Surrogate-model predictions

crystal & space group & case & theory & remark & result \\
\hline
sapphire (alumina) & - & Hf_Al-Ca_Al & ML-DFT-HSE06 & shallow levels aren't counted & (-1/-2) level relative to the valence band maximum 7.75 eV \\
rutile SnO2 & P42/mnm & In on Sn's site next to P on Sn's site & surrogate DFT-HSE06 & shallow levels aren't counted & (+1/0) level relative to the valence band maximum 0.48 eV \\
monoclinic zirconia & - & Si_Zr-Lu_Zr & ML-DFT-HSE06 & shallow levels aren't counted & (-2/-3) level relative to the valence band maximum 5.06 eV \\
monoclinic hafnium oxide & No. 14 & Sn_Hf-Mo_Hf & ML-DFT-HSE06 & shallow levels aren't counted & (0/-2) level relative to the valence band maximum 4.49 eV \\